Task: estimate the ML-DFT-r2SCAN result for Zn<sub>3</sub>In<sub>3</sub>Ir<sub>6</sub>O<sub>22</sub> [Pn-3].
Answer: cohesive energy with spin-orbit coupling 4.48 eV/atom

Task: estimate the ML-r2SCAN+rVV10 and r2SCAN result for YSeCl [P63mc].
Answer: largest shear d 4.8 pC/N

Task: estimate the ML-DFT-r2SCAN result for SnPb<sub>3</sub>C<sub>2</sub>Br<sub>4</sub>N<sub>4</sub> [P-42<sub>1</sub>m].
Answer: distance to the next conduction band 0.12 eV

Q: What does ML-r2SCAN+rVV10 give for BaSr3S4 [Pmc21] (at 300 K)?
A: The lattice thermal conductivity is 4.3 W/(m K).